Approximate values from a learned model for possibly hypothetical materials.

Crystal & Symmetry & Method & Cohesive energy with SOC [eV/atom] \\
\hline
triclinic Re$_{20}$H$_{12}$FeN$_8$Ni & P$\bar{1}$ & ML-r2SCAN+rVV10 & 5.62 \\
orthorhombic FeIr$_3$Si$_2$ & Pmc2$_1$ & ML-r2SCAN meta-GGA & 5.99 \\
monoclinic Sc$_8$Sn$_2$Pd & C2/m & ML-r2SCAN meta-GGA & 4.29 \\
hexagonal SrMg$_2$Ag$_3$ & P6/mmm & ML-r2SCAN meta-GGA & 2.56 \\